Compound & Space group & Case & Method & Remark & Result \\
\hline
K3H2Br3 & #12 & - & ML-r²SCAN+rVV10 & - & electron effective mass m* 0.58 m_0 \\
CuGaS2 (copper gallium disulfide) & #122 & cobalt-on-copper substitution & ML-r²SCAN with HSE06 band edges & further charges may be stable & (1+/0) CTL above the VBM 1.22 eV \\
copper platinum sulfide (CuPtS2) & #187 & - & ML-HSE06 with spin-orbit coupling & - & predicted bandgap 0.00 eV \\
NiGa2Al6 intermetallic & #189 & - & ML-DFT (PBEsol) & - & heat of formation -0.18 eV atom⁻¹ \\
tetragonal Ba2CaWO6(001)/cubic KTaO3(110) interface, coincidence cell 2 & - & - & ML-r²SCAN+rVV10 with HSE06 band edges & - & band offset VBM(Ba2CaWO6) − VBM(KTaO3) 0.46 eV \\
amorphous Si0.58Zr0.42OxNy (N/(N+O) = 0.47) & - & - & ML-DFT (r2SCAN) & a learned potential made the glass & static dielectric constant 14.1 \\
rubidium manganese germanide (RbMn12Ge6) & #189 & - & ML-DFT (r2SCAN) & - & predicted bandgap 0.00 eV \\
(Na,W)O_x-inserted amorphous SiO2/HfO2 (inserted cations: 50% Na, 50% W) & - & - & ML-DFT (r2SCAN) & a learned potential made the glass; this method failed a lab check; the HfO2 is largely crystalline & threshold voltage shift -1.008 V \\
RbBiTe2As6Se9 & C2/m & (10-1) surface & ML-DFT (r2SCAN) & - & surface formation energy 0.15 J m-2 \\
Pd2Ge on α-Ga2O3(0001) & - & - & ML-r²SCAN with HSE06 band edges & this method failed a lab check & electron barrier height 1.78 eV \\
hexagonal NiSb(10-11)/monoclinic MgV2O6(001) & - & - & ML-r²SCAN+rVV10 with HSE06 band edges & this method failed a lab check & electron barrier height 0.71 eV \\
scandium indium oxide (ScInO3) & #36 & carbon-on-oxygen substitution & ML-hybrid DFT (HSE06) & further charges may be stable & acceptor ionization energy (0/1-) 2.85 eV \\
Pr7BiO8I8 & #99 & - & ML-DFT (r2SCAN) & - & electronic dielectric constant 4.80 \\
Ge3P4 & #215 & vacancy on the phosphorus sublattice & ML-hybrid DFT (HSE06) & further charges may be stable & acceptor ionization energy (0/1-) 0.38 eV \\
C3H5N7O2 & Cc & - & ML-DFT (r2SCAN) & - & electronic dielectric constant 2.84 \\
rhombohedral Sr3P2O8(0001) on hexagonal Ti5Si3(0001) & - & - & ML-r²SCAN+rVV10 & this method failed a lab check & work of separation 1.50 J m-2 \\